ML estimates for possibly hypothetical materials (not simulated directly)

When S vacancy in Gd2Y2TaAg7S12 (C2/c) (in the growth that favours it most) is calculated with ML-r2SCAN+rVV10 with HSE06 band edges (remark: further charges may be stable), the formation energy with Fermi level in mid gap is 2.37 eV. When Co on Si's site in Zn2SiO4 (I-42d) is calculated with an ML model of the study of a defect (r2SCAN, against HSE06's band edges) (remark: further charges may be stable), the defect's formation energy in mid-gap, under the growth that favours it is 1.97 eV. We ran an ML model of a dielectric-dependent hybrid with spin–orbit coupling on the LaScO₃/PbTiO₃ heterojunction (substrate: CaSnO₃(001)) (remark: this method failed a lab check) and found that its electron barrier from the first layer into the second is -2.74 eV. When P-3c1 Mg4Nb2O9(0001) on Fm-3m PbSe(111) is calculated with ML-r2SCAN+rVV10 with HSE06 band edges, the valence offset (film less substrate) is -3.41 eV.